ML-r²SCAN+rVV10 predicts that Sr6Bi3P (P21/c) has a me* of 0.140 mₑ.
ML-r2SCAN predicts that Ag6Cd3Sb4Se9S3 (P1, triclinic) has a me* of 0.39 mₑ.
ML-r2SCAN predicts that Mg2InSbO6 (P21/c) has a me* of 0.33 mₑ.
ML-r²SCAN+rVV10 gives Cs2PS5 (P-1, triclinic) a me* of 2.05 mₑ.
ML-r2SCAN predicts that Li7CaMgCuN4 (P-1, triclinic) has a me* of 0.49 mₑ.
ML-r²SCAN+rVV10 gives CrGeO5 (Pc) a me* of 4.6 mₑ.
ML-r2SCAN gives silver hafnium titanium oxide (Ag2HfTiO5) (Cmm2, orthorhombic) a me* of 0.68 mₑ.
ML-r²SCAN+U predicts that barium rhenium oxide (BaRe2O5) (Pmmn, orthorhombic) has a me* of 2.10 mₑ.
ML-r²SCAN+rVV10 gives ScAs3Se6 (Pm, monoclinic) a me* of 0.33 mₑ.
ML-r2SCAN gives yttrium aluminum osmium oxide (Y24Al7OsO48) (Cm, monoclinic) a me* of 14.7 mₑ.
ML-r²SCAN+rVV10, without spin-orbit coupling, over all directions gives indium bromide (In4Br7) (C2/c, monoclinic) a me* of 1.10 mₑ.
ML-r2SCAN predicts that bismuth vanadium oxide (Bi3VO7) (P-1, triclinic) has a me* of 2.8 mₑ.
ML-r²SCAN+rVV10 gives CsK2(NH2)3 (Cmcm, orthorhombic) a me* of 0.45 mₑ.
ML-r²SCAN+U+rVV10 gives cesium yttrium manganese chloride (CsYMnCl6) (P312, trigonal) a me* of 5.8 mₑ.
ML-r2SCAN predicts that Cs5Rb2Ba5Li3F30 (Pmm2, orthorhombic) has a me* of 15.4 mₑ.
ML-r²SCAN+rVV10 predicts that KTlGeSe3 (C2/m, monoclinic) has a me* of 0.88 mₑ.
ML-r²SCAN+U predicts that Sr16Ga4MoW3O32 (I-4, tetragonal) has a me* of 3.3 mₑ.
ML-r2SCAN gives lithium nickel sulfide (Li2Ni3S4) (Fmmm, orthorhombic) a me* of 0.70 mₑ.
ML-r²SCAN+U gives Cu2AlCrO4 (P-3m1) a me* of 1.19 mₑ.
ML-r²SCAN+rVV10 gives Rb3MgGaSeO3 (P1, triclinic) a me* of 0.38 mₑ.
ML-r²SCAN+rVV10 gives NaAg6P28H18Br (P-1, triclinic) a me* of 1.35 mₑ.
ML-r2SCAN gives Ca2CuInO3S (P4/nmm, tetragonal) a me* of 0.31 mₑ.
ML-r2SCAN predicts that CaAl4SiO4F10 (C2/c, monoclinic) has a me* of 0.55 mₑ.
ML-r2SCAN predicts that molybdenum iridium oxide (MoIr14O24) (P1, triclinic) has a me* of 3.8 mₑ.
ML-r²SCAN+rVV10 predicts that Sr15H11ClLiN3O4 (P-1) has a me* of 1.58 mₑ.
ML-r2SCAN predicts that Sm2Zr2O7 (C2/m) has a me* of 0.56 mₑ.
ML-r²SCAN+rVV10 gives TlV3O6(SeO3)2 (P63, hexagonal) a me* of 9.0 mₑ.
ML-r²SCAN+rVV10 gives calcium tin telluride (CaSn2Te3) (Fddd, orthorhombic) a me* of 0.216 mₑ.
ML-r²SCAN+rVV10 gives rubidium tin phosphide (RbSnP) (Cm, monoclinic) a me* of 0.42 mₑ.
ML-r²SCAN+U+rVV10 gives Al2In2CoNiBr12 (P-1, triclinic) a me* of 20.4 mₑ.
ML-r²SCAN+rVV10 gives ordered Bi2Se1.5Te1.5 (Pmc21, orthorhombic) a me* of 0.30 mₑ.
ML-r²SCAN+rVV10 predicts that C3H2N2O3 (P21/c, monoclinic) has a me* of 4.6 mₑ.